{"compound": "CuAlS2(110) (I-42d)/CaSnO3(100) (Pnma) junction, coincidence cell 2", "method": "ML-r²SCAN+rVV10 with HSE06 band edges", "valence band discontinuity ΔEv (positive if higher in CuAlS2) [eV]": 2.73}